Surrogate-model predictions

## 4H-SiC, vanadium on the Si site adjacent to Fe on the Si site
surrogate DFT-HSE06 results
remark: shallow levels aren't counted
(+1/0) defect level above the top of the valence band: 0.7 eV